Machine-learning estimates, not calculations

Q: What does ML-predicted r2SCAN+rVV10 give for P42/mnm CrO2(100) on Pm-3m RuAl(110)?
A: The work of separation is 3 J/m².

Q: What does ML-predicted r2SCAN+rVV10 give for orthorhombic CaTi₂O₄(001) deposited on orthorhombic InSbS₃(001) (remark: this method failed a lab check: work of separation)?
A: The work of separation is 1.2 J/m².

Task: estimate the ML-predicted r2SCAN+rVV10 result for pyrite-type PdAs₂(110) deposited on hexagonal Pt₂B(101̄0).
Answer: work of separation 2 J/m²

Q: What does ML-predicted r2SCAN+rVV10 give for tetragonal V₃B₂(110) deposited on cubic K₂O(111) (remark: this method failed a lab check: work of separation)?
A: The work of separation is 1.9 J/m².

Task: estimate the ML-predicted r2SCAN+rVV10 result for tetragonal Pd₄S(001) deposited on rhombohedral KLaO₂(101̄4) (remark: this method failed a lab check: work of separation).
Answer: work of separation 1.6 J/m²

Task: estimate the ML-predicted r2SCAN+rVV10 result for the rock salt-type HfC(001)/La(001) interface (remark: this method has passed no lab check, and failed one on pairs that react).
Answer: work of separation 1.9 J/m²

Q: What does ML-predicted r2SCAN+rVV10 give for cubic SiC₂N₄(100) deposited on cubic MgSe₂(100)?
A: The work of separation is 0.8 J/m².

Q: What does ML-predicted r2SCAN+rVV10 give for the wurtzite-type GaN(112̄0)/Ir(111) interface (remark: this method failed its lab check)?
A: The work of separation is 2.2 J/m².

Q: What does ML-predicted r2SCAN+rVV10 give for orthorhombic Ca₂SnO₄(101) deposited on cubic RuGe(110)?
A: The work of separation is 1 J/m².

Q: What does ML-predicted r2SCAN+rVV10 give for antiperovskite Na₃OCl(100) deposited on tetragonal InGaSb₂(001) [zincblende (100)]?
A: The work of separation is 1.2 J/m².

Task: estimate the ML-predicted r2SCAN+rVV10 result for rhombohedral LiPb(101̄1) deposited on monoclinic HfO₂(101̄) (remark: this method failed a lab check: work of separation).
Answer: work of separation 1.5 J/m²

Task: estimate the ML-predicted r2SCAN+rVV10 result for tetragonal SrGa₄(101) deposited on cubic Cs₂TeCl₆(110) (remark: this method failed a lab check: work of separation).
Answer: work of separation 1.2 J/m²

Q: What does ML-predicted r2SCAN+rVV10 give for cubic Nb₃Ge(110) deposited on zinc-blende ZnTe(110) (remark: this method failed a lab check: work of separation)?
A: The work of separation is 2.2 J/m².

Q: What does ML-predicted r2SCAN+rVV10 give for monoclinic Ag₂SiS₃(001) deposited on cubic CdTe(110)?
A: The work of separation is 0.3 J/m².

Task: estimate the ML-predicted r2SCAN+rVV10 result for orthorhombic BaPd(010) deposited on fluorite-type NiSi₂(111).
Answer: work of separation 1.6 J/m²

Q: What does ML-predicted r2SCAN+rVV10 give for cubic FeRh(110) deposited on cubic YPt₃(110)?
A: The work of separation is 4.4 J/m².

Q: What does ML-predicted r2SCAN+rVV10 give for R-3m Sb2Te3(0001) on P63/mmc MoSe2(0001)?
A: The work of separation is 0.3 J/m².

Task: estimate the ML-predicted r2SCAN+rVV10 result for D0a TaNi₃(001) deposited on monoclinic Nb₂O₅(100) (remark: this method failed a lab check: work of separation).
Answer: work of separation 1.6 J/m²

Q: What does ML-predicted r2SCAN+rVV10 give for cubic ScPtSb(110) deposited on scheelite CaWO₄(101)?
A: The work of separation is 0.9 J/m².

Task: estimate the ML-predicted r2SCAN+rVV10 result for CsCl-type NdHg(110) deposited on monoclinic TaSb₂(001).
Answer: work of separation 2.5 J/m²

Q: What does ML-predicted r2SCAN+rVV10 give for tetragonal CsAgO(100) deposited on loellingite FeAs₂(010)?
A: The work of separation is 0.8 J/m².

Task: estimate the ML-predicted r2SCAN+rVV10 result for the scheelite-type LiYF₄(112)/TiAl(101) interface (remark: this method failed a lab check: a work of adhesion's change between two substrates).
Answer: work of separation 0.6 J/m²

Task: estimate the ML-predicted r2SCAN+rVV10 result for orthorhombic Ca₂Si(100) deposited on tetragonal LuPO₄(110).
Answer: work of separation 0.7 J/m²

Q: What does ML-predicted r2SCAN+rVV10 give for B2 HoMg(110) deposited on tetragonal FePt(100)?
A: The work of separation is 4.1 J/m².

Task: estimate the ML-predicted r2SCAN+rVV10 result for D0a TaNi₃(001) deposited on tetragonal RbAlF₄(100) (remark: this method failed a lab check: work of separation).
Answer: work of separation 0.5 J/m²

Task: estimate the ML-predicted r2SCAN+rVV10 result for rhombohedral LaAlO₃(112̄0) deposited on antifluorite Mg₂Si(110).
Answer: work of separation 1.7 J/m²

Q: What does ML-predicted r2SCAN+rVV10 give for orthorhombic Zr₃AlN(021) deposited on cubic TmAu(110)?
A: The work of separation is 2.7 J/m².

Q: What does ML-predicted r2SCAN+rVV10 give for fcc Au(100) deposited on hexagonal LaCu₂(0001)?
A: The work of separation is 2.8 J/m².

Task: estimate the ML-predicted r2SCAN+rVV10 result for tetragonal ZnP₂(001) deposited on ferroelectric orthorhombic ZrO₂(110).
Answer: work of separation 1.2 J/m²

Q: What does ML-predicted r2SCAN+rVV10 give for rhombohedral Ba₃W₂O₉(011̄2) deposited on orthorhombic NiFe₂O₄(100) [spinel (110)]?
A: The work of separation is 0.7 J/m².

Q: What does ML-predicted r2SCAN+rVV10 give for cubic LiBr(110) deposited on tetragonal BaTiO₃(110)?
A: The work of separation is 1.2 J/m².

Task: estimate the ML-predicted r2SCAN+rVV10 result for cubic LaPd₃(111) deposited on fcc Au(100).
Answer: work of separation 2.7 J/m²